# Approximate values from a learned model for possibly hypothetical materials (not first-principles results)

## Ba₂ScGaGe₂Te₈ (space group No. 35)
ML-r²SCAN+rVV10 results
formation energy from the elements: -1.0 eV/atom

## intermetallic HfMg₅Rh₆ (space group No. 65)
ML-r2SCAN results
formation energy from the elements: -0.7 eV/atom

## AlHfMo3O8 (space group P63mc)
ML-r²SCAN+U results
formation energy from the elements: -2.6 eV/atom

## Na₆Ni₃MnSb₂O₁₂ (space group No. 3)
ML-r²SCAN+U results
formation energy from the elements: -1.8 eV/atom

## calcium zinc manganese oxide CaZn₂Mn₃O₈ (space group No. 1)
ML-r²SCAN+U results
formation energy from the elements: -2.1 eV/atom

## iron hafnium germanide Fe₂HfGe (space group No. 225)
ML-r2SCAN results
formation energy from the elements: -0.1 eV/atom

## RbPb₂IO₆ (space group No. 14)
ML-r2SCAN results
formation energy from the elements: -1.1 eV/atom

## intermetallic Ti₃Os₂Cd₂ (space group No. 8)
ML-r2SCAN results
formation energy from the elements: -0.4 eV/atom

## V5Te6 (space group P6322)
ML-r2SCAN results
formation energy from the elements: -0.6 eV/atom

## CoP (space group P-6m2)
ML-r2SCAN results
formation energy from the elements: -0.5 eV/atom

## sodium iridium selenide NaIrSe₂ (space group No. 164)
ML-r²SCAN+rVV10 results
formation energy from the elements: -0.7 eV/atom

## lanthanum pentanickel (LaNi₅) (space group No. 191)
ML-r2SCAN results
formation energy from the elements: -0.2 eV/atom